README: all listed values are machine-learned estimates of what the stated method would give and should not be cited as calculations or measurements. Some random noise has been added.

For ZrSiO4 containing substitutional As on the Zr site and the F interstitial as nearest neighbours, the ML-predicted HSE06 pair binding strength (energy by which the neutral pair lies below its separate neutral constituents) is 3.9 eV.
The pairing energy (isolated neutral defects minus neutral pair, positive if bound) obtained with ML-predicted HSE06 for Nb at an interstitial site and Mn at an interstitial site in adjacent positions in the zinc-blende GaAs lattice is 1.8 eV.
Result for Mo occupying one Zr site adjacent to the Na-on-Zr substitution in monoclinic ZrO2, ML-predicted HSE06 level, pairing energy (isolated neutral defects minus neutral pair, positive if bound): 2.9 eV.
The pair binding energy for Br on the O sublattice with Cu at an interstitial site as its nearest neighbour in litharge-type SnO (remark: all defects neutral), according to ML-predicted HSE06, is 0.1 eV.
The entry for InGaAs2 (P-4m2) with the V_In defect sitting right next to one Co atom in an interstitial position (remark: all defects neutral) records the ML-predicted HSE06 binding energy as 3.0 eV.
Note on Sb substituting for Si next to Au at an interstitial site in β-Si3N4: complex binding energy (sum of the two neutral formation energies minus that of the neutral pair) with ML-predicted HSE06 is about 2.9 eV.
For the B interstitial immediately neighbouring the Bi_O substitutional defect in polar orthorhombic HfO2, ML-predicted HSE06 gives the pair binding energy (neutral charge states, negative if unbound) as 2.76 eV.
Going by ML-predicted HSE06, the defect binding energy (pair and separate parts all uncharged, positive means bound) for a pair of adjacent defects in α-Al2O3 comprising a single Cl atom replacing O and Sn occupying one Al site should be 0.5 eV.
The ML-predicted HSE06 data give the defect-defect binding energy for As on the O sublattice and the Hf_i defect in adjacent positions in the bixbyite Sc2O3 lattice (remark: all defects neutral) as about 4.7 eV.
The predicted defect-pair binding energy (all species neutral, positive for attraction) for the nearest-neighbour pair of the Ta-on-Zn substitution and the Zn vacancy in zinc-blende ZnSe, using ML-predicted HSE06, is about 3.2 eV.
